Learned estimates of DFT results for known or invented materials (not calculations).

[ML-r2SCAN] ScHf2Co3 in P4/mmm: E_form = -0.38 eV/atom
[ML-r2SCAN] amorphous SiO2/HfO2 with an oxide layer of 50% Bi and 50% Ra (remark: a learned potential made the glass; this method failed a lab check; the HfO2 is largely crystalline): ΔV_T = -1.177 V
[ML-r2SCAN] Ba3Y2Cu2PdO10 in C2/m: mean linear CTE at 300 K = 10.9 10⁻⁶/K
[ML-r2SCAN] ZnPd2GeSi in P4/nmm: bulk modulus K = 127 GPa